compound, symmetry, theory, result
Bi6FeNb3O18, #1, ML-PBEsol+U, ε∞ 6.82
BaVNi2P2O7F6, #82, ML-r2SCAN+U and HSE06, ε∞ 2.77
BaCdPd2F8, #12, ML-DFT-HSE06, ε∞ 2.54
Zr3Al2SiPbO13, #31, ML-DFT-r2SCAN, ε∞ 4.51
Ca4SmO(AlO3)3, Cm, ML-DFT-HSE06, ε∞ 3.18
Ag3SbS4, #121, ML-DFT-r2SCAN, ε∞ 8.5
BiTaO4, #11, ML-DFT-r2SCAN, ε∞ 5.44
MnZrO3, P42/n, ML-DFT-HSE06, ε∞ 4.26
Sr2HCl2F, #115, ML-DFT-r2SCAN, ε∞ 2.93
NH4S4IBr4, #8, ML-DFT-r2SCAN, clamped-ion permittivity ε∞ computed with the r2SCAN functional 5.00
Ag8GaRh7S16, #12, ML-DFT-r2SCAN, clamped-ion permittivity ε∞ computed with the r2SCAN functional 12.2
Zn6In3SbSe7S6, #2, ML-DFT-r2SCAN, clamped-ion permittivity ε∞ computed with the r2SCAN functional 6.75